Estimated by a model fitted to DFT

According to ML-HSE06, Cl on C's site next to interstitial Li in 4H-SiC (P63mc) (remark: shallow levels aren't counted) has a (4+/2+) thermodynamic transition level below the conduction band edge of 2.1 eV.